These calculated values have been blurred a little, so none is exact

* hexagonal La2O3, Si on La's site next to interstitial O: approximate HSE06 depth of the +1/-1 level below the CBM 4.17 eV
* β-Ga2O3 (C2/m), Fe in place of one Ga atom next to a H_i interstitial: approximate HSE06 thermodynamic charge transition level (+2/+1) from the valence band 0.26 eV